# Output of a DFT surrogate

At the ML-r2SCAN level, the (011) facet of orthorhombic Ba-Pd-Ga compound BaPd5Ga2 in Immm shows a surface energy σ of 1.11 J/m². According to ML-r²SCAN+rVV10, a dilute Cr solute in Bi in R-3m has an E_sol relative to the pure solute element of 1.63 eV. At the ML-r²SCAN+rVV10 level, the (0001) facet of rhombohedral Ba2OS in R-3m shows a VBM depth below vacuum of 4.49 eV. According to ML-r²SCAN+rVV10, Ba2Dy3Sc3CuBi in Cm has a bulk modulus K of 33.9 GPa. According to ML-r²SCAN+rVV10, Pm-3m HoMg(111) on P-3m1 CaMg2Bi2(0001) (remark: this method failed a lab check) has a work per unit area to separate the interface into two free surfaces of 1.72 J/m². According to ML-r2SCAN, triclinic Hf10MgZn6Mo2N5 in P1 has an ωp of 2.08 eV. At the ML model of a dielectric-dependent hybrid with spin–orbit coupling level, Y0.5Bi0.5ScO3/YScO3 on PrScO3(001) (remark: this method failed a lab check) shows a valence band lineup (Y0.5Bi0.5ScO3 measured from YScO3) of 0.76 eV. According to ML-r2SCAN, a neutral N vacancy in CaGd3Tb4N8 in I4/mmm (N-rich) has a formation energy of 0.22 eV. At the ML-r2SCAN level, the (01-11) facet of trigonal ordered Cr2AgI0.5Br0.5O8 in P3 (from the bulk band edges) shows a VBM depth below vacuum of 7.08 eV. At the ML-r2SCAN level, a neutral sulfur-site vacancy in monoclinic AgScS2 (silver scandium sulfide) in P2/c (S-rich chemical potentials) shows a formation energy of 2.37 eV. According to ML-r²SCAN+rVV10, the WSi2 (001) (I4/mmm)/LuNbO4 (110) (C2/c) interface (remark: this method failed a lab check) has a work per unit area to separate the interface into two free surfaces of 1.37 J/m². According to ML-r2SCAN, a-SiB0.141C0.188N0.234 (mass density 2.835 g cm⁻³) (remark: a learned potential made the glass) has a total dielectric constant (electronic + ionic) of 17.8.